Au6Pr3P5 [Pmmn], Au_P + P_Au antisite pair, charge: 0 / ML-r2SCAN / formation energy of a pair of neighbouring anti-site defects: 1.31 eV
MnRb2Cl4F2 [I4/mmm] / ML-r²SCAN+U / conduction-band effective mass: 3.3 m_0
CuPbO2 [R-3m], Al on Pb's site / ML-r²SCAN with HSE06 band edges (remark: further charges may be stable) / charge-state transition level (0/−1) referenced to the VBM: 1.85 eV
SnOS [P3m1], Rh on Sn's site, in the growth that favours it most / ML-r²SCAN+rVV10 with HSE06 band edges (remark: further charges may be stable) / formation energy for EF in the middle of the band gap: 1.27 eV
Pt5Al4Ir [Pmmm] / ML-r2SCAN / predicted Eg: 0.00 eV
AlBCaOxNy glass (Al:B:Ca = 62:20:18, O:N = 88:12) / ML-r²SCAN+rVV10 (remark: a learned potential made the glass) / energy of formation: -2.89 eV atom⁻¹
CdHgMg2S4 [Pmn2_1], carriers: holes / ML-HSE06 with spin-orbit coupling where it matters, averaged at 300 K, over all directions / average hole effective mass (HSE06): 1.35 m_0
Zr0.53Ca0.34Si0.13O1.66 glass / ML-r²SCAN+rVV10 (remark: a learned potential made the glass) / mass density (ρ): 4.26 g/cc
Ca0.22Te0.35Se0.43 glass / ML-r2SCAN (remark: a learned potential made the glass) / DC dielectric constant: 21.5
amorphous Al2Hf2O7 on 3C-SiC / ML-r²SCAN with hybrid band edges (remark: a learned potential made the glass; this method failed a lab check) / conduction-edge offset (Al2Hf2O7 minus 3C-SiC): 2.53 eV
MgBa2S2F2 [P-4m2] / ML-r2SCAN / total (electronic + ionic) dielectric constant: 10.1
Os(0001) on Li2O(111) (antifluorite structure) / ML-r²SCAN+rVV10 with HSE06 band edges / n-type barrier height: 5.40 eV